Estimates for ideal, clean interfaces

Within surrogate r²SCAN+rVV10, cubic TiRu (100) deposited on rhombohedral RbTbSe₂ (0001) (remark: this method failed a lab check: work of separation) is found to have a work per unit area to separate the interface into two free surfaces of 0.6 J/m².
tetragonal BaNb₇O₉ (001) deposited on cubic BAs (100) was studied in surrogate r²SCAN+rVV10 (remark: this method failed a lab check: work of separation), where its work per unit area to separate the interface into two free surfaces equals 1.35 J/m².
hexagonal Ti (0001) deposited on C15 ScNi₂ (111) was studied in surrogate r²SCAN+rVV10, where its work per unit area to separate the interface into two free surfaces equals 5.21 J/m².
Within surrogate r²SCAN+rVV10, I4mm BaSrTi2O6(110) [perovskite (100)] on I4/mmm SrO2(001) is found to have a work per unit area to separate the interface into two free surfaces of 0.63 J/m².
Pm-3n Nb3Sn(111) on Im-3m Li(111) was studied in surrogate r²SCAN+rVV10, where its work per unit area to separate the interface into two free surfaces equals 1.96 J/m².
Within surrogate r²SCAN+rVV10, cubic V₃Si (110) deposited on orthorhombic CaAg (010) is found to have a work per unit area to separate the interface into two free surfaces of 2.04 J/m².
Within surrogate r²SCAN+rVV10, fcc Cu (100) deposited on delafossite PtCoO₂ (0001) is found to have a work per unit area to separate the interface into two free surfaces of 5.23 J/m².
cubic MgAg (111) deposited on orthorhombic CoAsS (010) was studied in surrogate r²SCAN+rVV10 (remark: this method failed a lab check: work of separation), where its work per unit area to separate the interface into two free surfaces equals 1.46 J/m².
Within surrogate r²SCAN+rVV10, tetragonal Co₂B (211) deposited on monoclinic Ga₂Se₃ (010) (remark: this method failed a lab check: work of separation) is found to have a work per unit area to separate the interface into two free surfaces of 1.46 J/m².
Within surrogate r²SCAN+rVV10, hexagonal AlN (10-10) deposited on α-ThSiO₄ (110) is found to have a work per unit area to separate the interface into two free surfaces of 1.63 J/m².
P4/mmm BaNb4O6(100) on Im-3m Nb(110) was studied in surrogate r²SCAN+rVV10, where its work per unit area to separate the interface into two free surfaces equals 3.32 J/m².
CsCl-type PrHg (100) deposited on hexagonal Ta₂AlC (0001) was studied in surrogate r²SCAN+rVV10, where its work per unit area to separate the interface into two free surfaces equals 3.16 J/m².
C40-structured TaSi₂ (10−11) covered by AgMg (110) was studied in surrogate r²SCAN+rVV10 (remark: this method has passed no lab check, and failed one on pairs that react), where its reversible work per unit area to separate the interface into two free surfaces equals 2.21 J/m².
Zn(0001) on RuO2(110) (rutile structure) was studied in surrogate r²SCAN+rVV10 (remark: this method has passed no lab check, and failed one on pairs that react), where its reversible work per unit area to separate the interface into two free surfaces equals 1.6 J/m².
Within surrogate r²SCAN+rVV10, tetragonal CoPt (001) deposited on perovskite CaSnO₃ (100) (remark: this method failed a lab check: work of separation) is found to have a work per unit area to separate the interface into two free surfaces of 2.66 J/m².
Within surrogate r²SCAN+rVV10, C49 ZrSi₂ (021) deposited on cubic V₃Sb (100) is found to have a work per unit area to separate the interface into two free surfaces of 3.16 J/m².
Within surrogate r²SCAN+rVV10, β-NaN₃ (01-12) deposited on cubic BaTe (100) is found to have a work per unit area to separate the interface into two free surfaces of 0.37 J/m².
Within surrogate r²SCAN+rVV10, Fm-3m PbSe(100) on P-4m2 InGaAs2(100) [zincblende (110)] is found to have a work per unit area to separate the interface into two free surfaces of 0.41 J/m².
Within surrogate r²SCAN+rVV10, Fm-3m Pb(111) on F-43m AlSb(100) (remark: this method failed a lab check: work of separation) is found to have a work per unit area to separate the interface into two free surfaces of 0.93 J/m².
I4/mcm Mo5Si3(101) on R-3 SbI3(10-11) was studied in surrogate r²SCAN+rVV10 (remark: this method failed a lab check: work of separation), where its work per unit area to separate the interface into two free surfaces equals 2.02 J/m².
hexagonal NbB₂ (10-11) deposited on hexagonal ZnO (10-10) was studied in surrogate r²SCAN+rVV10 (remark: this method failed a lab check: work of separation), where its work per unit area to separate the interface into two free surfaces equals 1.53 J/m².
I4/m Nb5Te4(100) on I41/a SrMoO4(112) was studied in surrogate r²SCAN+rVV10 (remark: this method failed a lab check: work of separation), where its work per unit area to separate the interface into two free surfaces equals 0.38 J/m².
Within surrogate r²SCAN+rVV10, Fm-3m HfC(100) on Im-3m Li(100) is found to have a work per unit area to separate the interface into two free surfaces of 1.53 J/m².
perovskite Ti₃AlC (100) deposited on cubic YP (100) was studied in surrogate r²SCAN+rVV10, where its work per unit area to separate the interface into two free surfaces equals 3.13 J/m².